{"compound": "Zr10Pt5Ag", "space_group": "I422", "method": "ML-r2SCAN meta-GGA", "shear modulus μ [GPa]": 28}
{"compound": "TiIn5Pt3O3", "space_group": "#2", "method": "ML-r2SCAN meta-GGA", "shear modulus μ [GPa]": 39}